(001) Ni13 S2 Ta3 Ti2 surface (P-4m2) by ML-RPBE → DFT (RPBE) adsorption energy for C* 4.19 eV
Ba2 Fe1 O6 Ta1 (P-31m) by ML-hybrid DFT (HSE06) → high-frequency dielectric constant 4.76
Mo2B (101)–Ru (0001) interface by ML-r2SCAN+rVV10 (remark: this method failed a lab check) → work of separation (WoS) 5.21 J m⁻²
(31-2) Mg4 Ni1 Se5 surface (C2/m), from the bulk band edges by ML-DFT (r2SCAN) → ionization energy 5.04 eV
O6 Sn1 Zr2 (Pc) by ML-r2SCAN, with HSE06's ε∞ → static ε_r 21.1
bixbyite-type In2O3 (110)–Hf (0001) interface by ML-r2SCAN+rVV10 (remark: this method failed a lab check) → work of separation (WoS) 3.97 J m⁻²
amorphous Si79Ta12Y9 oxynitride with 6% N by ML-DFT (r2SCAN) (remark: a learned potential made the glass) → predicted band gap E_g including band-tail states 3.49 eV
amorphous Se67Bi17Te16 by ML-DFT (r2SCAN) (remark: a learned potential made the glass) → static k value 22.0
CsCeF3 (I4/mcm) by ML-hybrid DFT (HSE06) → predicted VBM–CBM gap 0.00 eV
Cl6 Cr1 K1 Tl2 (P21/c) by ML-r2SCAN+U (remark: without LO-TO splitting) → top zone-centre optical mode 326 cm-1
Ra4In2Te2Se5 (P4/mbm), Tm on In's site by an ML model of the study of a defect (r2SCAN+rVV10, against HSE06's band edges) (remark: further charges may be stable) → energy of formation of the defect with the Fermi energy at the gap centre, in the growth limit that favours it 0.91 eV
InP/AlAsSb (Sb content 37.5%) heterojunction, coherently strained to (001)-oriented AlAs by ML-HSE06 + SOC (remark: this method failed a lab check) → valence band step from the second layer to the first layer -0.45 eV
LaGa (Pm-3m) by ML-DFT (r2SCAN) → shear modulus of elasticity 26.9 GPa
O6 Ti1 V2 (Amm2) by ML-HSE06, on the structure from r2SCAN+U → high-frequency dielectric constant 6.69
Ge1 Hf1 O4 (I41/a), gallium interstitial defect (Ga_i) by an ML model of the study of a defect (r2SCAN, against HSE06's band edges) (remark: further charges may be stable) → energy of formation of the defect with the Fermi energy at the gap centre, in the growth limit that favours it 4.65 eV
C28H22N2Nd2O18 (P-1) by ML-r2SCAN+rVV10 → shear modulus of elasticity 10.8 GPa